Surrogate-model predictions

diamond cubic Si, nearest-neighbour pair of a single Fe interstitial and Pt substituting for Si by surrogate HSE06 => binding energy associated with Pt_Si(0) + Fe_i(+1) → Pt_Si–Fe_i(+1) 0.71 eV
monoclinic HfO2 [P21/c], K atom at an interstitial site paired with an extra, interstitial Li atom by ML-HSE06 => binding energy with pair and constituents neutral 0.77 eV
crystalline InGaZnO4, with Ga and Zn ordered in rows, complex of a Ga atom occupying a Zn site and substitutional W on the In sublattice by ML-predicted HSE06 => binding energy (positive if they attract) (Fermi level at the valence band's top) -0.88 eV
wurtzite GaN [P63mc], O on N's site next to interstitial C by ML-estimated HSE06 => binding energy evaluated at mid-gap 0.01 eV
alpha-Al2O3, 1NN complex of one Br atom in place of a host O atom with a single Sn atom replacing Al by surrogate HSE06 => complex binding energy for total charge 0 1.05 eV
anatase TiO2 [I41/amd], F on O's site next to interstitial vanadium (V, which isn't a vacancy) by estimated DFT-HSE06 => binding energy (neutral defects, positive means attraction) 0 eV
β-Ga2O3, 1NN complex of an extra Fe atom between lattice sites with Fe on the Ga sublattice by ML-predicted HSE06 => neutral complex dissociation energy 0.82 eV
β-Si3N4, nearest-neighbour configuration of Zr substituting for Si and the Mg_Si substitutional defect by estimated HSE06 => charge-conserving binding energy for Mg_Si(0) + Zr_Si(0) + h⁺ → Mg_Si–Zr_Si(+1) 0.71 eV